Estimates, from a fitted model

# ML-estimated thermal conductivity [W/(cm K)]; ML-estimated bulk modulus B [gigapascals]
Ho1.98Cu0.02O3 | 0.082 150
Se9Mn11 | 0.0180 45
Cs0.22Rb1.78Cu3SnF12 [No. 148] | 0.0146 31
Rb2Se3Si | 0.0075 16
LiY0.37Lu0.63F4 | 0.0407 90
SnNa2Se3 | 0.0097 22
Mg2Ge0.88Si0.12 | 0.0412 54
GaO5 | 0.0324 29
Y10RhSi3 | 0.0129 63
BiCoHf | 0.088 130
Sr4Ba3B3O9Cl5 | 0.0177 56
CaLiI3 | 0.0065 17
Sn2RbCl5 | 0.0057 17
AgRbS | 0.0081 26
Yb5Cu2Sb6 | 0.060 61
CaRbI3 | 0.0064 14